rhombohedral TiSnO3 (R-3, #148); ML-r2SCAN+rVV10 (remark: without LO-TO splitting); maximum zone-center phonon frequency (no LO-TO splitting) 689 1/cm